Estimated by a model fitted to DFT

compound, functional, remark, work of separation W_sep [J/m2]
P-6m2 MoC(10-11) on P-3m1 Co2AlSi2(01-11), ML-predicted r2SCAN+rVV10, -, 3.66
cubic LaAlO3(110)/RbTmO2(10-14), ML-predicted r2SCAN+rVV10, -, 0.94
LaNi2(100)/Zr2Ni(101), ML-predicted r2SCAN+rVV10, -, 3.22
InTaO4(010) with a Nb(110) overlayer, ML-predicted r2SCAN+rVV10, this method failed a lab check: a work of adhesion's change between two substrates, 2.71
YGe(111)/MgSb2O6(101), ML-predicted r2SCAN+rVV10, this method failed a lab check: work of separation, 2.29
Rh(110)/tetragonal PbTiO3(210), ML-predicted r2SCAN+rVV10, this method failed a lab check: work of separation, 1.94
YF3(010)/t-ZrO2(100), ML-predicted r2SCAN+rVV10, -, 1.18
CuAu(001)/BaMoO3(110), ML-predicted r2SCAN+rVV10, -, 1.46
Nb2Se(001)/CuGaO2(11-20), ML-predicted r2SCAN+rVV10, this method failed a lab check: work of separation, 1.01
ZrNi3(0001)/AlP(111)B, ML-predicted r2SCAN+rVV10, this method failed a lab check: work of separation, 2.61
LiTl(110)/Ir2P(111), ML-predicted r2SCAN+rVV10, -, 2.41
Mg(0001)/PrMg(110), ML-predicted r2SCAN+rVV10, -, 1.48